In place of calculations or measurements, all entries below give a machine-learned model's estimate of what the named method would yield. Some random noise has been added.

With exchange and correlation described by ML-estimated HSE06, the binding energy (neutral pair relative to its separate neutral parts, positive if bound) for a substitutional In atom as a nearest neighbour of the Al interstitial in silicon is 2.1 eV.
What does ML-estimated HSE06 give for the defect-pair binding energy (all species neutral, positive for attraction) of Cr on a host lattice site directly beside substitutional Ga in germanium? -0.24 eV.
System: Si containing Li at an interstitial site attached to the As3V complex (remark: all defects neutral); functional: ML-estimated HSE06; incremental interstitial binding energy: about 2.0 eV.
Method: ML-estimated HSE06; property: trapping energy (energy released when the neutral cluster binds one more neutral interstitial); structure: interstitial Fe trapped by a vacant site bordered by three In in substitutional positions in silicon; value: 2.06 eV.
System: the 1NN complex of substitutional Sn with one Co atom in place of a host Si atom in silicon; functional: ML-estimated HSE06; defect-pair binding energy (all species neutral, positive for attraction): about 0.5 eV.
If you need the vacancy-dopant cluster binding energy (amount by which the neutral cluster lies below all its isolated neutral parts) for the Se3GaV complex in germanium, ML-estimated HSE06 gives 7.0 eV.
System: the first-neighbour pair formed by vanadium substituting for Ge and a single Y atom replacing Ge in Ge (remark: all defects neutral); functional: ML-estimated HSE06; binding energy: 2.6 eV.
Result for a single Hf interstitial attached to a dopant-vacancy complex of composition Sb4V in Si (Fd-3m), ML-estimated HSE06 level, interstitial trapping energy (energy before capture minus energy after, neutral charge states throughout): 1.3 eV.
Entry for an extra Fe atom between lattice sites bound to a monovacancy with two P substituted in its first shell in Ge (Fd-3m): ML-estimated HSE06 trapping energy (energy released when the neutral cluster binds one more neutral interstitial) = about 3.96 eV.
The ML-estimated HSE06 data give the attachment energy (one extra neutral interstitial joining a neutral cluster, positive if bound) for a complex of one vacancy and three Mg on adjoining lattice sites in silicon after capturing interstitial F as about 3.58 eV.
ML-estimated HSE06 neutral binding energy (referenced to the two isolated neutral defects, positive if pairing is favoured) for a complex of the Sc_i defect and one Ba atom in place of a host Ge atom at nearest-neighbour separation in SiGe (F-43m): about 2.85 eV.
For a system consisting of Al on a host lattice site adjacent to interstitial Mo in Si (Fd-3m), the ML-estimated HSE06 complex binding energy (sum of the two neutral formation energies minus that of the neutral pair) is about 1.6 eV.
This section concerns a vacancy whose nearest neighbours include one C and one Sb in Ge (remark: all defects neutral), whose total cluster binding energy in ML-estimated HSE06 is 2.0 eV.
